Machine-learning estimates, not calculations

Sb hopping between interstitial positions in wurtzite aluminum nitride (3+ charge state) was studied in surrogate DFT-HSE06, where its migration barrier equals 2.07 eV.
The Nb_Ge-O_Ge associate in α-quartz germanium dioxide was studied in ML-DFT-HSE06 (remark: shallow levels aren't counted), where its (+2/+1) level relative to the valence band maximum equals 1.08 eV.
Within ML-estimated DFT-HSE06, the Mo_Ga-Be_i associate in β-gallium oxide is found to have a binding energy of the complex (positive means attraction) for neutral pair from neutral constituents of 0.35 eV.
Al on Sc's site next to Zn on Sc's site in cubic Sc2O3 [Ia-3] was studied in ML-estimated DFT-HSE06 (remark: shallow levels aren't counted), where its (+2/+1) level relative to the valence band maximum equals 0.39 eV.
The Ca_Sn-Sb_Sn associate in rutile tin dioxide was studied in estimated DFT-HSE06, where its binding energy of the complex (positive means attraction) for neutral pair from neutral constituents equals 2.69 eV.
Within surrogate DFT-HSE06, the As_C-Cl_C associate in 3C-silicon carbide (remark: shallow levels aren't counted) is found to have a (+4/+3) level relative to the valence band maximum of 0.92 eV.
Cr migration by the interstitial mechanism in WS2 [P63/mmc] (bulk 2H, charge +3) was studied in ML-estimated DFT-r2SCAN, where its migration barrier equals 1.28 eV.
Within surrogate DFT-HSE06, the C_Zr-W_Hf associate in ordered Hf0.5Zr0.5O2 [Pc] (an ordered alloy) (remark: shallow levels aren't counted) is found to have a (+3/+2) level relative to the valence band maximum of 0.6 eV.